Approximate values: calculated results with some random noise added.

In the approximate HSE06 description of Ge on Al's site next to La on Al's site in α-Al2O3 (R-3c), the binding energy of the complex (positive if bound) for Ge_Al′ + La_Al^{×} -> (Ge_Al-La_Al)′ is about 0.2 eV.
We report the approximate r2SCAN+rVV10 with HSE06 band edges conduction band offset (film relative to the substrate) for trigonal praseodymium(III) oxide (0001) grown on monoclinic scandium disilicate (010) (remark: 4f levels left out) as about -0.37 eV.
The entry for Va_Zn-mediated Si_Zn diffusion in zinc-blende ZnTe (neutral charge state) records the approximate HSE06 migration barrier in all three dimensions as about 2.33 eV.
In the case of cobalt interstitial migration in β-Ga2O3 (1+ charge state, unpaired electrons: 2), the 3D migration energy E_m (upper bound) from approximate r2SCAN is 1.5 eV.
Modelling a fluorine–nitrogen defect pair (FO–NO) in C-type Sc2O3 with approximate r2SCAN, one finds that the binding energy of the complex (positive if bound) for F_O^{•} + N_O′ -> (F_O-N_O)^{×} is 0.6 eV.
For reference, the approximate HSE06 valence band offset (Si0.75Ge0.25 relative to Si) for the heterojunction formed by Si0.75Ge0.25 on (110)-oriented Si (remark: the alloy is an ordered stand-in) is about 0.05 eV.
The approximate HSE06 value of the (0/1+) charge transition level above the VBM for Al on Si's site next to B on Si's site in α-quartz SiO2 (P3221) (remark: the host may rearrange around Al_Si–B_Si(+1); the host may rearrange around Al_Si–B_Si(0)) is 0.7 eV.
The conduction band offset (film relative to the substrate) obtained with approximate r2SCAN+rVV10 with HSE06 band edges for tetragonal AlGaAs2 (100) [zincblende (110)] grown on tetragonal barium titanate (110) is 1.5 eV.
Q: What is the approximate r2SCAN ΔE_seg (Si0.5Ge0.5 bulk → interface) for the Si0.5Ge0.5/Si(001) interface containing Cu interstitials (areal density 1.69 × 10¹⁴ cm⁻²) (remark: another sort of site lies lower; the alloy is an ordered stand-in)? A: -0.32 eV.
